Estimated by a model fitted to DFT

Task: estimate the ML-estimated HSE06 result for a complex of a Cr atom at an interstitial site and interstitial Ni in 3C-SiC (F-43m) (remark: shallow levels aren't counted).
Answer: +2/+1 level relative to the VBM 0.93 eV

Task: estimate the surrogate HSE06 result for Nb in place of one Hf atom next to Zr at a Hf site in monoclinic HfO2.
Answer: complex binding energy, Nb_Hf(-1) + Zr_Hf(0) → Nb_Hf–Zr_Hf(-1) 0.02 eV

Task: estimate the ML-predicted HSE06 result for the nearest-neighbour configuration of Nb at a site normally held by Zn and substitutional Na on the Zn site in wurtzite ZnO (P63mc) (remark: shallow levels aren't counted).
Answer: +1/0 thermodynamic level (from VBM) 2.49 eV

Q: What does ML-predicted HSE06 give for the Zr_Si substitutional defect as a nearest neighbour of P on the O sublattice in α-quartz SiO2?
A: The fixed-charge binding energy for P_O(+2) + Zr_Si(0) → P_O–Zr_Si(+2) is 1.81 eV.